Predictions of a model fitted to DFT for real and hypothetical materials (not simulated directly).

Mn5Ga6Ti (C2/m); ML-r2SCAN meta-GGA; visible light transmittance of a 10 nm film: 22.0 %
K1 Pt2 S3 (R-3m); ML-r²SCAN+rVV10 and r²SCAN; hole polaron binding energy: 26.3 meV